Values estimated by a neural network (not first-principles results).

Crystal, Symmetry, Case, Theory, Result
UO2(ClO4)2, P-1, at 300 K, ML-r²SCAN+rVV10, κL (isotopically pure) 1.09 W/m·K
Rb2CdGeTe4, I-42m, -, ML-r2SCAN meta-GGA, "κL (avg., isotopically pure, 300 K, r2SCAN-BTE) 0.90 W/m·K"
Fr3Cs2Na7Nb4Se16, P-1, at 300 K, ML-r²SCAN+rVV10, κL (isotopically pure) 0.278 W/m·K
Cd4Te3Se, P-43m, -, ML-r²SCAN+rVV10, "κL (avg., isotopically pure, 300 K, r2SCAN-BTE) 3.7 W/m·K"
Cs4Hg3Zn3Ge2Se12, C2/c, temperature: 300, ML-r2SCAN meta-GGA, "κL (avg., isotopically pure, 300 K, r2SCAN-BTE) 0.301 W/m·K"
Cs2BaCeSe4, P2/m, at 300 K, ML-r²SCAN+rVV10, κL (isotopically pure) 1.53 W/m·K
InTaO3, R-3, at 300 K, ML-r2SCAN meta-GGA, κL (isotopically pure) 3.5 W/m·K
YFO, Pnma, at 300 K, ML-r²SCAN+U, κL (isotopically pure) 5.8 W/m·K
MgHg2Te3, Cmc21, temperature: 300, ML-r²SCAN+rVV10, "κL (avg., isotopically pure, 300 K, r2SCAN-BTE) 0.47 W/m·K"
lithium dihydrogen phosphite, Pna21, at 300 K, ML-r2SCAN meta-GGA, κL (isotopically pure) 2.22 W/m·K
Ba2OS, R-3m, at 300 K, ML-r²SCAN+rVV10, κL (isotopically pure) 2.82 W/m·K
C3BiH9, P-1, temperature: 300, ML-r²SCAN+rVV10, "κL (avg., isotopically pure, 300 K, r2SCAN-BTE) 1.30 W/m·K"
PrLu3O6, C2/c, -, ML-r²SCAN+rVV10, "κL (avg., isotopically pure, 300 K, r2SCAN-BTE) 7.3 W/m·K"
ThAg2Sb2, P-3m1, at 300 K, ML-r2SCAN meta-GGA, κL (isotopically pure) 1.99 W/m·K
Ga5As4P, C2221, -, ML-r²SCAN+rVV10, "κL (avg., isotopically pure, 300 K, r2SCAN-BTE) 33 W/m·K"
Bi2Ge4O11, P42/m, temperature: 300, ML-r2SCAN meta-GGA, "κL (avg., isotopically pure, 300 K, r2SCAN-BTE) 1.81 W/m·K"
Ni3Sc2O6, C2/m, at 300 K, ML-r²SCAN+U, κL (isotopically pure) 9.1 W/m·K
La2NiHfO6, P-42c, at 300 K, ML-r2SCAN meta-GGA, κL (isotopically pure) 3.7 W/m·K
MgMnO2, R-3m, at 300 K, ML-r²SCAN+U, κL (isotopically pure) 13.6 W/m·K
CsTlIn2S4, F-43m, -, ML-r²SCAN+rVV10, "κL (avg., isotopically pure, 300 K, r2SCAN-BTE) 0.67 W/m·K"
Ca2SnS4, Pbam, at 300 K, ML-r2SCAN meta-GGA, κL (isotopically pure) 3.6 W/m·K
La8Ti5Tc3O28, R-3m, at 300 K, ML-r²SCAN+U, κL (isotopically pure) 2.99 W/m·K
Nd2Ta2O7Cl2, C2/m, -, ML-r2SCAN meta-GGA, "κL (avg., isotopically pure, 300 K, r2SCAN-BTE) 6.8 W/m·K"
Pb2PdCl6, P21/c, at 300 K, ML-r²SCAN+rVV10, κL (isotopically pure) 0.59 W/m·K
Mg2Zn3TeS4, I-4m2, -, ML-r²SCAN+rVV10, "κL (avg., isotopically pure, 300 K, r2SCAN-BTE) 10.0 W/m·K"
RbBiO2, R-3m, at 300 K, ML-r2SCAN meta-GGA, κL (isotopically pure) 2.84 W/m·K
Sr3AlAs3, Cmce, -, ML-r2SCAN meta-GGA, "κL (avg., isotopically pure, 300 K, r2SCAN-BTE) 1.75 W/m·K"
BeCl2, Ibam, at 300 K, ML-r²SCAN+rVV10, κL (isotopically pure) 4.6 W/m·K
Ba3Sn2As4, C2/c, at 300 K, ML-r²SCAN+rVV10, κL (isotopically pure) 1.31 W/m·K
Ca(HF2)F, Cmce, at 300 K, ML-r2SCAN meta-GGA, κL (isotopically pure) 3.8 W/m·K
Ba9HfAs6Se6S12, P21212, at 300 K, ML-r2SCAN meta-GGA, κL (isotopically pure) 0.61 W/m·K
MgCdO2, Pnma, at 300 K, ML-r2SCAN meta-GGA, κL (isotopically pure) 7.9 W/m·K